Surrogate-model predictions

At the ML-predicted HSE06 level, Ba on Zn's site next to interstitial O in InGaZnO4 (space group P2/m) (an ordered alloy) shows a pair binding energy (Ba_Zn(+1) + O_i(+1) → Ba_Zn–O_i(+2)) of 0.33 eV.

At the estimated hybrid DFT (HSE06) level, As on Hf's site next to interstitial vanadium (V, which isn't a vacancy) in monoclinic HfO2 (space group P21/c) shows an E_b (energy cost of separating the pair) for neutral pair from neutral constituents of 2.56 eV.

At the ML-HSE06 level, the nearest-neighbour pair of a single Na interstitial and a single Cl interstitial in diamond cubic Si (space group Fd-3m) shows a binding energy when E_F lies at mid-gap of -0.06 eV.

According to ML-predicted HSE06, Se at a P site beside Ge at a Ga site in zinc-blende GaP has a binding energy for all-neutral constituents of 0.04 eV.